Estimated by a model fitted to DFT

CoGe$_2$(110)/cubic CuI(110) interface
functional: surrogate r²SCAN+rVV10
remark: this method failed a lab check: work of separation
work of separation: 1.2 J/m²

HoTl(111)/PdCoO$_2$(0001) interface
functional: surrogate r²SCAN+rVV10
work of separation: 4.63 J/m²

V(110)/Y$_3$Al$_5$O$_{12}$(110) interface
functional: surrogate r²SCAN+rVV10
remark: this method failed a lab check: work of separation
work of separation: 2.37 J/m²

PdGe(011)/HoMg(100) interface
functional: surrogate r²SCAN+rVV10
work of separation: 3.13 J/m²

Th(100)/BaTiF$_6$(11$\bar{2}$0) interface
functional: surrogate r²SCAN+rVV10
remark: this method failed a lab check: work of separation
work of separation: 1.01 J/m²

TlI(010)/BaH$_2$(011) interface
functional: surrogate r²SCAN+rVV10
work of separation: 0.57 J/m²

Ag(100)/Li(100) interface
functional: surrogate r²SCAN+rVV10
work of separation: 1.79 J/m²

P63/mmc Re(0001) on Pm-3m LaPb3(111)
functional: surrogate r²SCAN+rVV10
work of separation: 2.5 J/m²

Na$_2$Se(110)/cubic LaAlO$_3$(110) interface
functional: surrogate r²SCAN+rVV10
work of separation: 0.66 J/m²

NiSb(10$\bar{1}$1)/AgCl(100) interface
functional: surrogate r²SCAN+rVV10
remark: this method failed a lab check: work of separation
work of separation: 1.31 J/m²

Sn(100) on YPO4(100) (zircon structure)
functional: surrogate r²SCAN+rVV10
remark: this method failed a lab check: a work of adhesion's change between two substrates
work of separation: 0.47 J/m²

BaPd(010)/FeCo(110) interface
functional: surrogate r²SCAN+rVV10
work of separation: 1.68 J/m²

Rh$_2$P(111)/MgAg(111) interface
functional: surrogate r²SCAN+rVV10
work of separation: 2.46 J/m²

Fm-3m LiF(100) on C2/m In2Si2O7(110)
functional: surrogate r²SCAN+rVV10
work of separation: 0.7 J/m²

rock salt-structured LiCl(001)–V(110) interface
functional: surrogate r²SCAN+rVV10
remark: this method failed a lab check: a work of adhesion's change between two substrates
work of separation: 0.46 J/m²

LaPt$_2$(100)/Cr$_3$C$_2$(001) interface
functional: surrogate r²SCAN+rVV10
work of separation: 3.27 J/m²

ZrS(001)/SrPd$_2$(100) interface
functional: surrogate r²SCAN+rVV10
work of separation: 1.43 J/m²

La$_4$Ti$_3$O$_{12}$(10$\bar{1}$4)/BaO(100) interface
functional: surrogate r²SCAN+rVV10
work of separation: 0.83 J/m²

ScRh$_3$(110)/LaN(100) interface
functional: surrogate r²SCAN+rVV10
remark: this method failed a lab check: work of separation
work of separation: 3.06 J/m²

Ni$_3$Sn$_4$(001)/BaAgSb(10$\bar{1}$0) interface
functional: surrogate r²SCAN+rVV10
remark: this method failed a lab check: work of separation
work of separation: 1.03 J/m²

WTe$_2$(001)/FeSe$_2$(010) interface
functional: surrogate r²SCAN+rVV10
remark: this method failed a lab check: work of separation
work of separation: 0.33 J/m²

VTc(110)/InTe(100) interface
functional: surrogate r²SCAN+rVV10
work of separation: 2.31 J/m²

CaH$_2$(011)/Pr$_2$O$_2$S(01$\bar{1}$1) interface
functional: surrogate r²SCAN+rVV10
work of separation: 0.88 J/m²

Fm-3m TaN(100) on F-43m NbRuSb(100)
functional: surrogate r²SCAN+rVV10
remark: this method failed a lab check: work of separation
work of separation: 2.38 J/m²